Machine-learning estimates, not calculations

Ca(110) grown on ZrN(100) was studied in estimated r2SCAN+rVV10, where its work of separation equals 1.1 J/m².
Within estimated r2SCAN+rVV10, Ni₂Ge(001) grown on AlNbO₄(110) (remark: this method failed a lab check: work of separation) is found to have a work of separation of 1.5 J/m².
Within estimated r2SCAN+rVV10, RhSi(110) grown on KAs(001) (remark: this method failed a lab check: work of separation) is found to have a work of separation of 0.8 J/m².
Within estimated r2SCAN+rVV10, tetragonal MoO₂(101) grown on Hf₅Te₄(110) is found to have a work of separation of 1.7 J/m².
F-43m NiMnSb(111) on P63/m Nb3Se4(10-10) was studied in estimated r2SCAN+rVV10, where its work of separation equals 1.8 J/m².
VFeSb(110) grown on InGaP₂(100) [zincblende (110)] was studied in estimated r2SCAN+rVV10, where its work of separation equals 2.7 J/m².
Within estimated r2SCAN+rVV10, Ta₂Si(112) grown on Ga(001) is found to have a work of separation of 3.3 J/m².
B(101̄1) grown on NiTiO₃(0001) was studied in estimated r2SCAN+rVV10, where its work of separation equals 3.1 J/m².
LaPt₂(110) grown on InGaP₂(112) [zincblende (110)] was studied in estimated r2SCAN+rVV10 (remark: this method failed a lab check: work of separation), where its work of separation equals 2.2 J/m².
Within estimated r2SCAN+rVV10, I4/mcm Mo2B(001) on Fm-3m NiSi2(110) is found to have a work of separation of 4.3 J/m².
Nb₂₁S₈(100) grown on Se(101̄0) was studied in estimated r2SCAN+rVV10 (remark: this method failed a lab check: work of separation), where its work of separation equals 2.8 J/m².
Within estimated r2SCAN+rVV10, NbAu₂(101̄0) grown on TiO₂(112) [I4₁/amd] (remark: this method failed a lab check: work of separation) is found to have a work of separation of 2.4 J/m².
P63/mmc Ru2B3(10-10) on Cmcm FeAl6(100) was studied in estimated r2SCAN+rVV10, where its work of separation equals 3.5 J/m².
Within estimated r2SCAN+rVV10, Pt₂Ge₃(100) grown on Cu(110) is found to have a work of separation of 2.9 J/m².
Within estimated r2SCAN+rVV10, La(001) on RuB2(210) (ruthenium diboride structure) (remark: this method has passed no lab check, and failed one on pairs that react) is found to have a work of separation of 3.1 J/m².
Dy(101̄1) grown on CoSn₂(101) was studied in estimated r2SCAN+rVV10, where its work of separation equals 2.4 J/m².